Output of a DFT surrogate for real and hypothetical materials

When orthorhombic Na2HgSiS4 (Pmn21) is calculated with ML-r2SCAN meta-GGA, the estimated band gap is 2.10 eV.

When MgCu3 (P63/mmc) is calculated with ML-r2SCAN meta-GGA, the estimated band gap is 0.00 eV.